A fitted model's guesses (not calculations).

crystal & symmetry & functional & remark & result \\
\hline
crystalline AuNb/a-HfO2 interface, with 4.5 O/nm² at the interface & - & ML-DFT (r2SCAN) & a learned potential made the glass; this method failed a lab check & effective work function of the metal on the dielectric 4.37 eV \\
glassy Ge5Te4Se79S12 & - & ML-r²SCAN with HSE06's shift & a learned potential made the glass; this method failed a lab check & estimated Eg (Tauc) 1.46 eV \\
Ta2SbAs2O12 (11-20) surface & P3m1 & ML-RPBE & - & Ead of H using RPBE -0.87 eV \\
Rh(100)/1L Sb2Te3 & - & ML-r²SCAN+rVV10 & - & Wad (unrelaxed) 3.07 J m-2 \\
ScP on a 4H-SiC(000-1) substrate & - & ML-DFT (r2SCAN) & - & specific interfacial energy 2.09 J m-2 \\
CsIr4Ga2Al2 (116) surface & P4/nmm & ML-r²SCAN+rVV10 & - & γ_surf 0.93 J m-2 \\
BaTl2SiSe4 (010) surface & I222 & ML-DFT (r2SCAN) & - & γ_surf 0.17 J m-2 \\
TaGeSb (110) surface & P4/nmm & ML-RPBE & - & Ead of H using RPBE -0.38 eV \\